Estimates only: a machine-learned model predicted what each named method would give, and no value below is a calculation or measurement. Some random noise has been added.

Density functional theory with surrogate HSE06 puts the pair binding energy (energy of the isolated neutral defects minus that of the neutral pair) for Mn on the La sublattice and one Ba atom in place of a host La atom side by side in hexagonal La2O3 at 1.0 eV.
For reference, the surrogate HSE06 pairing energy (isolated neutral defects minus neutral pair, positive if bound) for the nearest-neighbour configuration of one Br atom in place of a host O atom and a single C atom replacing O in anatase TiO2 is 2.8 eV.
Based on surrogate HSE06, the pair binding energy (neutral charge states, negative if unbound) for a pair of adjacent defects in GaAs (F-43m) comprising a single vanadium interstitial and the Au interstitial is estimated at 1.1 eV.
Surrogate HSE06 neutral-state binding energy for a single La atom replacing Sc paired with a single Pt interstitial at nearest-neighbour distance in Sc2O3 (Ia-3): 0.8 eV.
The table lists the surrogate HSE06 neutral binding energy (referenced to the two isolated neutral defects, positive if pairing is favoured) for the nearest-neighbour pair of one Cl atom in place of a host O atom and interstitial Cl in anatase TiO2 as about 3.09 eV.
For the nearest-neighbour configuration of the vanadium interstitial and one P atom in place of a host Ga atom in GaAs (F-43m), surrogate HSE06 gives the pair binding energy (energy of the isolated neutral defects minus that of the neutral pair) as 1.6 eV.
